ML-r²SCAN and HSE06 predicts that MgAl2GeN4 [Pc] has a highest infrared intensity among the vibrational modes of 1316 km/mol. ML-r2SCAN gives PdF2-type MgF2 a highest infrared intensity among the vibrational modes of 402 km/mol. ML-r2SCAN predicts that Sr2BiVO6 [P2_1/c] has a highest infrared intensity among the vibrational modes of 1896 km/mol. ML-r²SCAN and HSE06 gives Bi2MgTiO6 [R3] a highest infrared intensity among the vibrational modes of 2424 km/mol.